## triclinic Ca2CrNb2O8 (P-1)
ML-r2SCAN+U+rVV10 results
effective hole mass: 20.6 m_0

## monoclinic ordered Rb0.5K1.5AuSb (Pm)
ML-r2SCAN+rVV10 results
effective hole mass: 2.07 m_0

## HgGeTeO6 (P312)
ML-DFT (r2SCAN) results
effective hole mass: 1.53 m_0

## monoclinic CuV2F11 (C2/c)
ML-DFT (r2SCAN) results
effective hole mass: 16.0 m_0

## spodiosite-type Ca2(AsO4)Cl
ML-DFT (r2SCAN) results
effective hole mass: 2.96 m_0

## MgZn8P2Se6 (Imm2)
ML-r2SCAN+rVV10 results
effective hole mass: 0.63 m_0

## MgCdZnO3 (I-4m2)
ML-DFT (r2SCAN) results
effective hole mass: 1.85 m_0

## monoclinic Cs3GaTe3 (P2_1/c)
ML-r2SCAN+rVV10 results
effective hole mass: 4.0 m_0

## orthorhombic La2CsScSe5 (Cmc2_1)
ML-r2SCAN+rVV10 results
effective hole mass: 1.00 m_0

## orthorhombic CaFeScO4 (Pnma)
ML-r2SCAN+U results
effective hole mass: 2.39 m_0

## PaBr4Cl (I4/m)
ML-r2SCAN+rVV10 results
effective hole mass: 2.72 m_0

## orthorhombic FrP5 (Pmc2_1)
ML-r2SCAN+rVV10 results
effective hole mass: 1.96 m_0

## Ge3C4Se4S2N2 (P212121)
ML-r2SCAN+rVV10 results
effective hole mass: 2.58 m_0

## orthorhombic Sr2MgBiSb (Cmc2_1)
ML-r2SCAN+rVV10 results
effective hole mass: 0.43 m_0

## monoclinic Na2CeY2O6 (C2/m)
ML-r2SCAN+rVV10 results
effective hole mass: 3.7 m_0

## monoclinic KBe2F5 (P2_1/c)
ML-DFT (r2SCAN) results
effective hole mass: 21.2 m_0

## Ca3MgI6Cl18 (Pmm2)
ML-r2SCAN+rVV10 results
effective hole mass: 4.1 m_0

## monoclinic Sr6Y2Te10PAu3 (C2/m)
ML-r2SCAN+rVV10 results
effective hole mass: 0.66 m_0

## monoclinic Cu2P2O7 (P2_1/m)
ML-r2SCAN+rVV10 results
effective hole mass: 8.2 m_0

## monoclinic Rb2ZrCl4F2 (C2/m)
ML-r2SCAN+rVV10 results
effective hole mass: 2.22 m_0

## orthorhombic SrSb2O6 (Fddd)
ML-DFT (r2SCAN) results
effective hole mass: 3.9 m_0

## orthorhombic K3SbSe4 (Pnma)
ML-r2SCAN+rVV10 results
effective hole mass: 2.11 m_0

## monoclinic CaNiN4 (P2_1/c)
ML-r2SCAN+U results
effective hole mass: 2.05 m_0

## trigonal Ac3BSe4S2 (P3m1)
ML-DFT (r2SCAN) results
effective hole mass: 0.91 m_0